Surrogate-model predictions

1. SrBi2O4 (100) (C2/m) on top of BaTiO3 (210) (P4mm): estimated r2SCAN+rVV10 work of separation (WoS) 0.65 J/m²
2. Fm-3m ScB12(111) on P63/mmc Be(0001): estimated r2SCAN+rVV10 work of separation (WoS) 4.39 J/m²